# Estimates from a network trained on simulations for materials that may not exist

We ran ML-HSE on ordered Hg₀.₂Cd₀.₈F₂ [R3̄m, #166] and found that its predicted bandgap is 4.08 eV. We ran ML-HSE on Al₂CaSiO₆ [C2/c, #15] and found that its predicted bandgap is 6.12 eV. When SnAuNdO [P6₃/mmc, #194] is calculated with ML-HSE (remark: 4f levels left out), the predicted bandgap is 0.00 eV. We ran ML-HSE on InCdAgSe₃ [I4̄2d, #122] and found that its predicted bandgap is 0.98 eV. When Ta₂WNd₃B₁₂ [Cmmm, #65] is calculated with ML-HSE (remark: 4f levels left out), the predicted bandgap is 0.00 eV. When SiBrCl₂ [P2₁/c, #14] is calculated with ML-HSE, the predicted bandgap is 5.78 eV. We ran ML-HSE on Zr₃Ca₅SrTe₆S₆ [C2/m, #12] and found that its predicted bandgap is 1.05 eV. We ran ML-HSE06+D3 on Bi₂Ag₄C₂Se₂O₇ [C222₁, #20] and found that its predicted bandgap is 2.11 eV.